Values estimated by a neural network for known or invented materials:

[an ML model of a dielectric-dependent hybrid with spin–orbit coupling] junction between PbHfxTi1−xO3 (x = 0.75) and CaxPb1−xZrO3 (x = 0.5) on a (001) Ba0.5Sr0.5ZrO3 substrate (remark: this method failed a lab check): ΔEc (Ca0.5Pb0.5ZrO3 relative to PbHf0.75Ti0.25O3) = 1.28 eV
[ML-r2SCAN+rVV10] Sr3CrO in #221: estimated E_gap = 0.00 eV